Machine-learning estimates, not calculations

Compound & Functional & Remark & Result \\
\hline
TiIr$_{3}$ (111)/PtGe$_{2}$ (110) interface & surrogate r2SCAN+rVV10 & - & work of separation (WoS) 3.01 J/m2 \\
Ce(001) on LaGaO3(120) (orthorhombic perovskite structure) & surrogate r2SCAN+rVV10 & this method failed a lab check: a work of adhesion's change between two substrates & interfacial cleavage energy 2.24 J/m2 \\
Ti$_{3}$AlN (100)/WN (0001) interface & surrogate r2SCAN+rVV10 & - & work of separation (WoS) 4.89 J/m2 \\
TiN (100)/SrMnO$_{3}$ (110) interface & surrogate r2SCAN+rVV10 & this method failed a lab check: work of separation & work of separation (WoS) 2.14 J/m2 \\
R-3m GeSb2Te4(0001) on P63/mmc SrAgP(0001) & surrogate r2SCAN+rVV10 & - & work of separation (WoS) 0.92 J/m2 \\
TiIr$_{3}$ (100)/Ba$_{2}$CaWO$_{6}$ (001) interface & surrogate r2SCAN+rVV10 & this method failed a lab check: work of separation & work of separation (WoS) 2.07 J/m2 \\
Pm-3m ThRh3(111) on P-421m AgYTe2(001) & surrogate r2SCAN+rVV10 & this method failed a lab check: work of separation & work of separation (WoS) 1.89 J/m2 \\
Ta$_{5}$Ge$_{3}$ (110)/KrF$_{2}$ (101) interface & surrogate r2SCAN+rVV10 & this method failed a lab check: work of separation & work of separation (WoS) 7.1 J/m2 \\
Cu(111) on TaC(001) (rock salt structure) & surrogate r2SCAN+rVV10 & this method has passed no lab check, and failed one on pairs that react & interfacial cleavage energy 2.5 J/m2 \\
P6322 Ni3N(0001) on R-3m TlBiTe2(01-12) & surrogate r2SCAN+rVV10 & this method failed a lab check: work of separation & work of separation (WoS) 2.01 J/m2 \\
Pnma Ca2Ge(001) on Fm-3m KH(100) & surrogate r2SCAN+rVV10 & - & work of separation (WoS) 0.57 J/m2 \\
Au (110)/Zr (10$\bar{1}$0) interface & surrogate r2SCAN+rVV10 & - & work of separation (WoS) 3.84 J/m2 \\